| Crystal | Symmetry | Method | Remark | Gap slope with pressure [meV/GPa] |
|---|---|---|---|---|
| YbGd4Zr3TaBi2O18 | I4 | ML-DFT (r2SCAN) | - | -6 |
| Ca₃Mg₃MnO₈ | P-1 | ML-r2SCAN+U | - | 21 |
| K2Si2S5 | C2/c | ML-r2SCAN+rVV10 | - | -32 |
| CuPbF6 | P-1 | ML-DFT (r2SCAN) | - | -19 |
| Na₃Nb₄O₁₂ | P1 | ML-DFT (r2SCAN) | - | -4 |
| C₂H₅BrN₆PbO | P2₁/c | ML-r2SCAN+rVV10 | - | -43 |
| AgPdCrO₄ | Imma | ML-r2SCAN+U | - | 0 |
| GdYGa₂O₆ | Pmc2₁ | ML-r2SCAN+U | - | 48 |
| Ba2CaAsN | C2/c | ML-r2SCAN+rVV10 | - | -34 |
| Ba5Si3Ge2B5O20F5 | Cc | ML-DFT (r2SCAN) | - | 67 |
| Ni₂VO₃ | P-3m1 | ML-r2SCAN+U | - | -4 |
| Cs₂RbCd₂F₇ | I4/mmm | ML-DFT (r2SCAN) | - | 52 |
| Ba₄Sr₂Zn₃Cr₃N₁₂ | Immm | ML-DFT (r2SCAN) | - | 6 |
| Zn₂IrO₃(SeO₃) | Pnma | ML-DFT (r2SCAN) | - | -2 |
| BaAgVS₄ | P2₁/m | ML-r2SCAN+rVV10 | - | -31 |
| Rb₄BeSb₂ | R-3m | ML-r2SCAN+rVV10 | - | 142 |
| ZnCrF₅ | C2/c | ML-r2SCAN+U | - | 20 |
| MgBeSiO₄ | Pc | ML-r2SCAN+U | - | 47 |
| AlMo₃O₈ | P-1 | ML-r2SCAN+U | - | -9 |
| ErAgTe2 | P212121 | ML-DFT (r2SCAN) | 4f levels left out | -63 |
| SrAg₂V₄O₁₂ | P4/nbm | ML-DFT (r2SCAN) | - | -67 |
| CsSm(CO₃)₂ | P-1 | ML-DFT (r2SCAN) | 4f levels left out | 39 |
| triclinic Mg₂B₂O₅ | - | ML-r2SCAN+U | - | 62 |
| Cu2In2TeS3 | C2 | ML-DFT (r2SCAN) | - | 40 |
| SrI₂MgF₆ | P2₁/c | ML-DFT (r2SCAN) | - | -7 |
| Ca₄NiO₆ | R-3c | ML-r2SCAN+U | - | 7 |
| TlZnInF₆ | Imma | ML-DFT (r2SCAN) | - | -21 |
| Ba₅CaS₆ | C2/m | ML-r2SCAN+rVV10 | - | -39 |
| SrMn2O5 | C2/c | ML-DFT (r2SCAN) | - | 21 |
| Mn₂P₃O₈ | C2/m | ML-r2SCAN+U | - | 8 |
| Al2Fe5Cu7S14 | P3m1 | ML-DFT (r2SCAN) | - | -11 |
| RbAcTiO₄ | P4/nmm | ML-DFT (r2SCAN) | - | 23 |